Estimated by a model fitted to DFT

Within ML-estimated HSE06, Co on Si's site next to interstitial C in silicon is found to have a binding energy of the +1 complex of 1.35 eV.
A complex of a single Lu atom replacing Hf and Na occupying one Hf site at nearest-neighbour separation in m-HfO2 was studied in surrogate HSE06, where its binding energy (positive if they attract) (Fermi level at the conduction band's bottom) equals -0.57 eV.